Surrogate-model predictions

At the surrogate r²SCAN+rVV10 level, an orthorhombic cobalt monoboride (001)/trigonal Ti6O(0001) junction shows an interfacial work of separation of 6.4 J/m². At the surrogate r²SCAN+rVV10 level, a fcc actinium(110)/antiperovskite Ti3InN(110) junction shows an interfacial work of separation of 2.6 J/m². According to surrogate r²SCAN+rVV10, P63/mmc Ti2AlN(0001) on R-3m NaTmS2(0001) (remark: this method failed a lab check: work of separation) has an interfacial work of separation of 1.4 J/m². At the surrogate r²SCAN+rVV10 level, Fm-3m Au(110) on I-42d CuBS2(101) (remark: this method failed a lab check: work of separation) shows an interfacial work of separation of 1.5 J/m². At the surrogate r²SCAN+rVV10 level, a rhombohedral strontium nitride bromide (0001)/monoclinic hexaindium heptasulfide (101) junction shows an interfacial work of separation of 0.5 J/m². At the surrogate r²SCAN+rVV10 level, Cmcm Hf3AlN(001) on C2/m Ni3Sn4(001) shows an interfacial work of separation of 2.8 J/m². According to surrogate r²SCAN+rVV10, a cubic ZrRu(110)/cubic lanthanum monosulfide (100) junction has an interfacial work of separation of 1.8 J/m². According to surrogate r²SCAN+rVV10, a cubic HfW2(100)/fcc aluminum(100) junction has an interfacial work of separation of 4.5 J/m². At the surrogate r²SCAN+rVV10 level, a half-Heusler TmNiSb(110)/trigonal platinum disulfide (0001) junction shows an interfacial work of separation of 1.4 J/m². At the surrogate r²SCAN+rVV10 level, a hexagonal Nb5N6(0001)/hexagonal magnesium(10-10) junction shows an interfacial work of separation of 1.9 J/m². According to surrogate r²SCAN+rVV10, a trigonal zirconium diselenide (0001)/tetragonal copper aluminum disulfide (110) junction has an interfacial work of separation of 0.2 J/m². At the surrogate r²SCAN+rVV10 level, a hexagonal tungsten diboride (0001)/cubic Ni3Ge(100) junction shows an interfacial work of separation of 6.3 J/m².